Output of a DFT surrogate.

When NiPd$_2$Mg$_3$ [No. 194] is calculated with ML-r2SCAN, the estimated band-gap energy is 0.0 eV. We ran ML-r2SCAN on GdBiZr6O16 [P21] and found that its estimated band-gap energy is 2.3 eV. When Ni$_2$TeS$_3$ [No. 166] is calculated with ML-r²SCAN+rVV10, the estimated band-gap energy is 0.0 eV. When Ga2FeIr9 [P4/mmm] is calculated with ML-r2SCAN, the estimated band-gap energy is 0.0 eV. We ran ML-r2SCAN on Al$_2$CuGePt$_4$ [No. 123] and found that its estimated band-gap energy is 0.0 eV. We ran ML-r²SCAN+rVV10 on Si3AgAsRh6Se18 [Cmce] and found that its estimated band-gap energy is 0.1 eV. We ran ML-TASK on spinel Y$_2$ZnS$_4$ and found that its estimated band-gap energy is 1.8 eV. We ran ML-r2SCAN on Ir$_3$Zn$_2$As [No. 213] and found that its estimated band-gap energy is 0.0 eV.